Estimated by a model fitted to DFT

[estimated r2SCAN+rVV10] cubic SrTiO₃ (110) grown on cubic BeS (110): work of separation W_sep = 1.6 J/m²
[estimated r2SCAN+rVV10] R-3m MgAl2Se4(0001) on P21/c La2SiO5(100): work of separation W_sep = 0.33 J/m²
[estimated r2SCAN+rVV10] hexagonal Pd₂Si (112̄1) grown on trigonal SrZn₂P₂ (0001) (remark: this method failed a lab check: work of separation): work of separation W_sep = 1.45 J/m²
[estimated r2SCAN+rVV10] I4/m CsAgO(110) on R-3m Ba3V2O8(01-15): work of separation W_sep = 0.46 J/m²